Calculated results with some random noise added

| Crystal | System | Functional | Neutral complex dissociation energy [eV] |
|---|---|---|---|
| 4H-SiC | Cl on C's site next to Si on C's site | approximate HSE06 | 0.1 |